Ge/AlAs0.5P0.5 on GaAs(110) | ML-HSE06 with spin–orbit coupling (remark: this method failed a lab check) | conduction band offset ΔE_c (positive if lower in the first layer): -0.1 eV
InAs1−xPx (x = 0.5625)/GaAs interface grown on In0.75Al0.25P(110) | ML-HSE06 with spin–orbit coupling (remark: this method failed a lab check) | conduction band offset ΔE_c (positive if lower in the first layer): 0.0 eV
Si0.90625Sn0.09375/Si0.9375Sn0.0625 on Ge(110) | ML-HSE06 with spin–orbit coupling (remark: this method failed a lab check) | conduction band offset ΔE_c (positive if lower in the first layer): 0.0 eV
MgxZn1−xO (x = 0.125)/AlxGa1−xN (x = 0.0625) interface grown on GaN(0001) | ML-HSE06 with spin–orbit coupling (remark: this method failed a lab check) | conduction band offset ΔE_c (positive if lower in the first layer): 0.3 eV